Estimated by a model fitted to DFT

I4/mmm Sr3Ti2O7(001) on I-4 ZnGa2Se4(100) was studied in surrogate r2SCAN+rVV10, where its work of separation per unit area equals 0.3 J/m².
I4/mmm In (110) with a P4/mmm FePt (001) overlayer was studied in surrogate r2SCAN+rVV10, where its work of separation per unit area equals 2.9 J/m².
P-3m1 CaMg2N2 (10-11) with a P63/mmc PdTe (10-10) overlayer was studied in surrogate r2SCAN+rVV10 (remark: this method failed a lab check: work of separation), where its work of separation per unit area equals 0.7 J/m².
P21/m TiS3 (001) with a Pm-3m Ni3Si (111) overlayer was studied in surrogate r2SCAN+rVV10 (remark: this method failed a lab check: work of separation), where its work of separation per unit area equals 1.2 J/m².
Within surrogate r2SCAN+rVV10, Bi(0001) on Si-ended Ti3SiC2(0001) (312 MAX structure) (remark: this method has passed no lab check, and failed one on pairs that react) is found to have an interface separation energy of 0.7 J/m².